Neural-network predictions for real and hypothetical materials:

With ML-r2SCAN shifted to the HSE06 gap, we obtain for monoclinic SrPtV2O8 (space group C2/c) a constringence of 15.
Calculations on orthorhombic SnAg2(SeO3)2Br2 (space group Cmcm) with ML-r2SCAN shifted to the HSE06 gap yield a constringence of 21.
With ML-r2SCAN shifted to the HSE06 gap, we obtain for tetragonal K3AlCu3F12 (space group I4/mmm) a constringence of 43.
Calculations on orthorhombic Ra(BiF4)Cl (space group Fmmm) with ML-r2SCAN shifted to the HSE06 gap yield a constringence of 38.
Calculations on Rb4La3YS8 (space group R-3m) with ML-r2SCAN shifted to the HSE06 gap + SOC yield a constringence of 14.
Calculations on monoclinic BaCuMgF7 (space group P2_1/c) with ML-r2SCAN shifted to the HSE06 gap yield a constringence of 19.
With ML-r2SCAN+rVV10 shifted to the HSE06 gap, we obtain for rhombohedral K6OF4 (space group R-3c) a constringence of 30.
Calculations on trigonal Y2TlInTe2O12 (space group P321) with ML-r2SCAN shifted to the HSE06 gap yield a constringence of 27.
Calculations on CeB2Se4Br (space group P-1) with ML-r2SCAN+U shifted to the HSE06 gap yield a constringence of 23.
With ML-r2SCAN+rVV10 shifted to the HSE06 gap, we obtain for C17H14ClNO (space group P21) a constringence of 17.
With ML-r2SCAN+U shifted to the HSE06 gap, we obtain for orthorhombic Fr2LiGdW2BrO8 (space group Cmc2_1) a constringence of 17.
With ML-r2SCAN+rVV10 shifted to the HSE06 gap, we obtain for orthorhombic S7H5Pd2NO2 (space group P2_12_12_1) a constringence of 7.
With ML-r2SCAN shifted to the HSE06 gap, we obtain for triclinic RbZr2CdAg2F15 (space group P-1) a constringence of 17.
Calculations on tetragonal Sr2IBrF2 (space group P4mm) with ML-r2SCAN shifted to the HSE06 gap + SOC yield a constringence of 36.
Calculations on trigonal Rb6Sr2Mg2PoO10 (space group P3_121) with ML-r2SCAN shifted to the HSE06 gap yield a constringence of 16.
Calculations on triclinic C4H13InN2 (space group P-1) with ML-r2SCAN+rVV10 shifted to the HSE06 gap yield a constringence of 37.